crystal, symmetry, method, ideal solar cell efficiency for a 0.5 μm thick absorber with direct absorption only [%]
WBrCl3, "P-1, triclinic", ML-r2SCAN+rVV10 shifted to the HSE06 gap, 24.6